Predictions of a model fitted to DFT (not first-principles results).

Au<sub>2</sub>Ga<sub>4</sub>K (I4/mmm, No. 139), neutral gallium-site vacancy, Ga-rich growth conditions; ML-r2SCAN; E<sub>form</sub> 0.25 eV
Mg2ZrRuO6 (Cmcm), neutral O vacancy, O-rich; ML-r2SCAN+U; E<sub>form</sub> 4.22 eV
CrMn4 (Cm), neutral Cr vacancy, Cr-rich; ML-r2SCAN; E<sub>form</sub> 1.33 eV
Y3Ag2Ga2 (I4/mmm), neutral Ga vacancy, Ga-rich; ML-r2SCAN; E<sub>form</sub> 1.85 eV
Co7NiSi16 (Fm-3m), neutral Co vacancy, Co-rich; ML-r2SCAN; E<sub>form</sub> 1.94 eV
C<sub>3</sub>CoZr<sub>4</sub> (P6<sub>3</sub>/mmc, No. 194), neutral zirconium-site vacancy, Zr-rich growth conditions; ML-r2SCAN; E<sub>form</sub> 4.96 eV
Rh<sub>3</sub>SiY<sub>2</sub> (R-3m, No. 166), neutral yttrium-site vacancy, Y-rich growth conditions; ML-r2SCAN; E<sub>form</sub> 2.50 eV
UBr₂F (R3m, no. 160), neutral U monovacancy, U-rich; ML-r2SCAN; E<sub>form</sub> 3.22 eV
ZrNb3Au2C2 (P3m1), neutral Au vacancy, Au-rich; ML-r2SCAN; E<sub>form</sub> 1.41 eV
NSZr<sub>2</sub> (P6<sub>3</sub>/mmc, No. 194), neutral nitrogen-site vacancy, N-rich growth conditions; ML-r2SCAN; E<sub>form</sub> 3.68 eV
HfRh<sub>3</sub> (P6<sub>3</sub>/mmc, No. 194), neutral rhodium-site vacancy, Rh-rich growth conditions; ML-r2SCAN; E<sub>form</sub> 2.22 eV
Au<sub>4</sub>Ga<sub>2</sub>Ge<sub>3</sub>Sm<sub>2</sub>Y (Imm2, No. 44), neutral gold-site vacancy, Au-rich growth conditions; ML-r2SCAN; E<sub>form</sub> 1.04 eV
Li<sub>3</sub>O<sub>8</sub>Ta<sub>3</sub> (R-3m, No. 166), neutral oxygen-site vacancy, O-rich growth conditions; ML-r2SCAN; E<sub>form</sub> 5.97 eV
NaRb<sub>3</sub>S<sub>8</sub>U<sub>3</sub> (R-3m, No. 166), neutral rubidium-site vacancy, Rb-rich growth conditions; ML-r2SCAN+rVV10; E<sub>form</sub> 2.67 eV
Hf(CN2)2 (Fddd), neutral N vacancy, N-rich; ML-r2SCAN; E<sub>form</sub> 2.64 eV
AlAu<sub>5</sub>Re<sub>2</sub> (Pbam, No. 55), neutral rhenium-site vacancy, Re-rich growth conditions; ML-r2SCAN; E<sub>form</sub> 0.35 eV
NiZr6N4 (Cmcm), neutral N vacancy, N-rich; ML-r2SCAN; E<sub>form</sub> 3.71 eV
ScRuSi2 (Cmcm), neutral Sc vacancy, Sc-rich; ML-r2SCAN; E<sub>form</sub> 3.68 eV
O<sub>3</sub>SnSr (Pnma, No. 62), neutral strontium-site vacancy, Sr-rich growth conditions; ML-r2SCAN; E<sub>form</sub> 10.38 eV
ZrV2O7 (Pa-3), neutral O vacancy, O-rich; ML-r2SCAN+U; E<sub>form</sub> 4.68 eV
Rh2In3 (P3m1), neutral Rh vacancy, Rh-rich; ML-r2SCAN; E<sub>form</sub> 0.75 eV
InIr<sub>3</sub>Sm<sub>2</sub> (R-3m, No. 166), neutral indium-site vacancy, In-rich growth conditions; ML-r2SCAN; E<sub>form</sub> 2.26 eV
Au<sub>3</sub>B<sub>7</sub>Co<sub>5</sub>Si (R3m, No. 160), neutral cobalt-site vacancy, Co-rich growth conditions; ML-r2SCAN; E<sub>form</sub> 1.43 eV
Sr4Si7Ge2BPt6 (P3m1), neutral Ge vacancy, Ge-rich; ML-r2SCAN; E<sub>form</sub> 1.07 eV